tetragonal Rh<sub>4</sub>AsBi (space group No. 123)
functional: ML-DFT-r2SCAN
intraband plasma frequency: 5.02 eV

SrAu2BSe4 (space group I-42m)
functional: ML-DFT-r2SCAN
intraband plasma frequency: 2.53 eV

monoclinic NbNiGa<sub>3</sub> (space group No. 10)
functional: ML-DFT-r2SCAN
intraband plasma frequency: 3.43 eV

tetragonal La<sub>2</sub>Sc<sub>2</sub>O (space group No. 123)
functional: ML-DFT-r2SCAN
intraband plasma frequency: 3.62 eV

La3Al11 (space group Immm)
functional: ML-DFT-r2SCAN
intraband plasma frequency: 3.55 eV

Zr3WMn8 (space group P1)
functional: ML-DFT-r2SCAN
intraband plasma frequency: 1.32 eV

orthorhombic YFeIn<sub>4</sub> (space group No. 51)
functional: ML-DFT-r2SCAN
intraband plasma frequency: 2.49 eV

trigonal Zn<sub>5</sub>Ga<sub>5</sub>Fe<sub>4</sub> (space group No. 152)
functional: ML-DFT-r2SCAN
intraband plasma frequency: 2.78 eV

Sm4Ga2Si5 (space group P2/m)
functional: ML-DFT-r2SCAN
intraband plasma frequency: 3.28 eV

hexagonal Ac<sub>2</sub>NbGaCo<sub>2</sub>Pb<sub>4</sub> (space group No. 186)
functional: ML-DFT-r2SCAN
intraband plasma frequency: 1.72 eV

Zr2Ta3W (space group R-3m)
functional: ML-DFT-r2SCAN
intraband plasma frequency: 4.08 eV

hexagonal Cu<sub>6</sub>ZnIn (space group No. 187)
functional: ML-DFT-r2SCAN
intraband plasma frequency: 7.80 eV

tetragonal LaAl<sub>4</sub>Ag<sub>2</sub>Pt (space group No. 129)
functional: ML-r²SCAN+rVV10
intraband plasma frequency: 5.12 eV

Mn4Te5 (space group I4/m)
functional: ML-DFT-r2SCAN
intraband plasma frequency: 3.00 eV

tetragonal Cu<sub>2</sub>BaBi<sub>2</sub> (space group No. 129)
functional: ML-r²SCAN+rVV10, from the Fermi surface
directionally averaged Drude plasma energy: 4.48 eV

orthorhombic BaAg<sub>3</sub>Mo<sub>2</sub> (space group No. 63)
functional: ML-r²SCAN, from the Fermi surface
directionally averaged Drude plasma energy: 2.87 eV

Sc2Hf2C3 (space group C2/m)
functional: ML-DFT-r2SCAN
intraband plasma frequency: 2.88 eV

orthorhombic Zr<sub>4</sub>Zn<sub>2</sub>Cu<sub>7</sub>NiRh<sub>4</sub> (space group No. 35)
functional: ML-DFT-r2SCAN
intraband plasma frequency: 3.19 eV

monoclinic Ag<sub>2</sub>Sn (space group No. 12)
functional: ML-DFT-r2SCAN
intraband plasma frequency: 6.88 eV

monoclinic Sc<sub>4</sub>AlSiNi<sub>2</sub>Ge<sub>2</sub> (space group No. 12)
functional: ML-DFT-r2SCAN
intraband plasma frequency: 2.43 eV

hexagonal YZrMg<sub>2</sub>Sn<sub>2</sub> (space group No. 194)
functional: ML-DFT-r2SCAN
intraband plasma frequency: 3.01 eV

tetragonal Zr<sub>2</sub>NiSb<sub>3</sub> (space group No. 115)
functional: ML-DFT-r2SCAN
intraband plasma frequency: 3.53 eV

tetragonal TaSi<sub>2</sub>Ir (space group No. 131)
functional: ML-DFT-r2SCAN
intraband plasma frequency: 3.68 eV

tetragonal Nb<sub>14</sub>VGa (space group No. 123)
functional: ML-r²SCAN, from the Fermi surface
directionally averaged Drude plasma energy: 4.66 eV

tetragonal Ni<sub>3</sub>W<sub>2</sub>N<sub>6</sub> (space group No. 139)
functional: ML-DFT-r2SCAN
intraband plasma frequency: 2.72 eV

Th3Sb6PdRh2 (space group P-4m2)
functional: ML-DFT-r2SCAN
intraband plasma frequency: 3.47 eV

Y2MnFe3 (space group R-3m)
functional: ML-DFT-r2SCAN
intraband plasma frequency: 2.67 eV

tetragonal HfPd<sub>5</sub>Al<sub>4</sub> (space group No. 123)
functional: ML-DFT-r2SCAN
intraband plasma frequency: 6.43 eV

hexagonal YbPdAs (space group No. 189)
functional: ML-DFT-r2SCAN
intraband plasma frequency: 2.25 eV

tetragonal Ba<sub>3</sub>Sr<sub>9</sub>Sn<sub>2</sub>Au<sub>10</sub> (space group No. 129)
functional: ML-DFT-r2SCAN
intraband plasma frequency: 2.57 eV

tetragonal GeCoIn<sub>5</sub> (space group No. 123)
functional: ML-DFT-r2SCAN
intraband plasma frequency: 5.14 eV

AlGeBi (space group I4/mmm)
functional: ML-r²SCAN+rVV10
intraband plasma frequency: 6.54 eV